Rough figures, taken from calculations and perturbed at random.

Turning to Ge migration by the vacancy mechanism in Ga2O3 (C2/m, β-phase, on Ga's site, paired with a vacancy of Ga, charge -2), the approximate HSE06 migration barrier (along [0 1 0]) amounts to 3.2 eV.
Next is P hopping between interstitial positions in zinc-blende BN (F-43m, -1 charge state) (remark: The r2SCAN search in the smaller supercell gave a path whose top lies 0.3 eV above this path's highest saddle in that same cell), where approximate HSE06 puts the migration barrier (in all three dimensions) at 5.8 eV.
According to approximate HSE06, the migration barrier (along [0 0 1]) for Hf hopping between interstitial positions in α-quartz GeO₂ (P3₁21, +2 charge state) (remark: The program warned of excitonic_instability at the lowest form or on the highest hop, so an electronic state may not be the lowest; At the highest saddle the closed shell isn't the lowest electronic state) equals 2.55 eV.
Property: migration barrier (along [0 1 0]); system: Y migration by the vacancy mechanism in Ga2O3 (C2/m, β-phase, on Ga's site, paired with a vacancy of Ga, charge -3) (remark: r2SCAN's barrier changed by +0.34 eV from the smaller supercell to the larger, so it may not be converged in the cell's size; In r2SCAN a form with the empty site further from the guest, or the host further rearranged, lies up to 0.2 eV below the lowest compact form); approximate r2SCAN value: about 1.70 eV.
Approximate HSE06 | Cr hopping between interstitial positions in wurtzite GaN (P6₃mc, +3 charge state, unpaired electrons: 3) | migration barrier (within the (0 0 1) plane) | about 2.16 eV
Based on approximate r2SCAN, the migration barrier (in all three dimensions) for vacancy-mediated Cl diffusion on the O sublattice in rutile GeO₂ (P4₂/mnm, +3 charge state) (remark: The guest and the vacancy have formal charges of one sign, so they may repel, and be kept together only by the definition) is estimated at about 1.85 eV.
For O hopping between interstitial positions in 4H-SiC (P6₃mc, -2 charge state), the migration barrier (within the (0 0 1) plane) at the approximate HSE06 level of theory is 2.45 eV.
The approximate HSE06 number for the migration barrier (in all three dimensions) of Cl hopping between interstitial positions in zinc-blende GaP (F-43m, +1 charge state) is about 1.21 eV.
